crystal  space group  case  theory  remark  result
Mo(110)/SnO2-terminated BaSnO3(001) interface  -  -  ML-r²SCAN+rVV10 with HSE06 band edges  -  Φ_Bn -0.57 eV
AgP15  #2  O-on-P substitution  ML-DD-RSH-CAM  further charges may be stable  (0/−1) defect level above the top of the valence band 1.10 eV
Mg3Mn2N4  #12  -  ML-GGA-PBEsol  -  resistivity ρ at 300 K 99 micro-ohm cm
CsRhP2S7  C2  -  ML-r²SCAN+rVV10  -  effective mass of a hole (m*_h) 2.69 m0
In0.125Al0.8125Ga0.0625As0.125P0.875/In0.5Al0.1875Ga0.3125As0.8125P0.1875 on GaAs(001)  -  -  ML-HSE06 + spin-orbit coupling  this method failed a lab check  valence band offset of the first layer with respect to the second layer -0.72 eV
amorphous SiO2/HfO2 interface modified by an oxide layer of 75 at.% Mo and 25 at.% W on a cation basis  -  -  ML-r2SCAN meta-GGA  a learned potential made the glass; this method failed a lab check; the HfO2 is largely crystalline  V_t shift -0.223 V
Au(111) (Fm-3m) contact to Mg4Nb2O9(0001) (P-3c1)  -  -  ML-r²SCAN+rVV10 with HSE06 band edges  this method failed a lab check  Φ_Bn 3.18 eV
CaZrSiF2  #156  (11-20) surface plane  ML-r2SCAN meta-GGA  -  specific surface energy 0.75 J m⁻²
Ca2Si3Au4  #2  -  ML-r2SCAN meta-GGA  -  elastic shear modulus 34.5 GPa
Fm-3m Ag(111) on Pna21 ZnGeN2(010)  -  -  ML-r²SCAN+rVV10 with HSE06 band edges  this method failed a lab check  Φ_Bn 1.37 eV
V2SO2F11  #8  -  ML-r2SCAN meta-GGA  -  α_V/3 at 300 K 27.7 10⁻⁶/K
Sc5Nb5V6  P-4m2  -  ML-r2SCAN meta-GGA  -  Drude plasma frequency 1.94 eV